Estimates for ideal, clean interfaces

{"compound": "hexagonal ScTe(10-10)/tetragonal Ba2ZnN2(101) stack", "method": "ML-r²SCAN+rVV10", "remark": "this method failed a lab check: work of separation", "work of separation [J/m²]": 0.4}
{"compound": "Hf(0001)/fluorite-structured PbF2(111)", "method": "ML-r²SCAN+rVV10", "remark": "this method failed a lab check: a work of adhesion's change between two substrates", "work of separation [J/m²]": 2.48}